Learned estimates of DFT results for materials that may not exist (not first-principles results).

ML-r2SCAN on a learned potential's paths run on Ba3Zr4N2O8 (P4322), Ba migration by the vacancy mechanism, charge: 2, path: the easiest finished: E_mig = 2.4 eV
ML-r2SCAN run on BaAu2SnSe4 (P-421c) finished: clamped-ion permittivity ε_∞ computed with the r2SCAN functional = 7.2
ML-r2SCAN run on monoclinic CuV2O6 (P2_1/c), (011) slab finished: ionization energy = 7.8 eV
ML-r2SCAN+rVV10 run on ML SnS2 in contact with Y(10-10) finished: unrelaxed work of adhesion = 8.7 J m⁻²
ML-r2SCAN with hybrid band edges run on ML MoTe2 with a GaN0.14O1.29 overlayer (remark: a learned potential made the glass; this method failed a lab check) finished: CBO (barrier for electrons) = -0.4 eV
ML-r2SCAN run on Ag5(BF4)F4 (I-4) finished: hole effective mass m_p* = 8 mₑ
ML-r2SCAN with hybrid band edges run on Ge7Sn with a Hf0.8Zr0.2O1.22N0.52 overlayer (remark: a learned potential made the glass; this method failed a lab check) finished: CBO (barrier for electrons) = 2.3 eV
an ML model of a learned potential run on AsTeS glass (atomic ratio As:Te:S = 48:41:11) finished: ρ = 5.0 g cm⁻³
ML-r2SCAN run on tetragonal CaSr2F6 (P4_2/mnm), (110) slab finished: ionization energy = 8.0 eV
ML-r2SCAN+rVV10 run on Fm-3m PrH2(111) on Pmc21 AlGaN2(010) [wurtzite (10-10)] (remark: this method failed a lab check) finished: work of interfacial separation = 1.8 J m⁻²
ML-r2SCAN run on tetragonal LaRhCuP2 (I-4m2) finished: ħω_p = 3.8 eV
ML-HSE06 run on NaSr(NH2)3 (P21/c) finished: electronic contribution to the dielectric constant = 2.6
ML-r2SCAN run on hexagonal WC (P-6m2) finished: resistivity ρ at 300 K = 12 micro-ohm cm
ML-r2SCAN+rVV10 run on CoAl(110) on ZrO2(001) (baddeleyite structure) (remark: this method failed a lab check) finished: work of separation (WoS) = 1.6 J m⁻²
ML-r2SCAN+rVV10 run on monoclinic CsInSe2 (C2/c) finished: electron effective mass = 0.3 mₑ
ML-r2SCAN run on amorphous Sb62Ta21Sr17 oxynitride with 36% N (remark: a learned potential made the glass) finished: predicted band gap E_g including band-tail states = 2.2 eV